Rough figures, taken from calculations and perturbed at random

Calculations on a substitutional Ge impurity at the Al site adjacent to a H interstitial defect (Ge_Al–H_i) in α-aluminium oxide (#167) with approximate hybrid DFT (HSE06) yield a (−/2−) defect level below the bottom of the conduction band of 2.74 eV.

With approximate hybrid DFT (HSE06), we obtain for a substitutional F impurity at the O site adjacent to a vacant Ge site (F_O–Va_Ge) in hexagonal germanium oxide (remark: a lower state of F_O–v_Ge(+2) may be missing; F_O–v_Ge(+1) can rearrange into a lower defect; F_O–v_Ge can rearrange into a lower defect) a (2+/+) defect level below the bottom of the conduction band of 4.47 eV.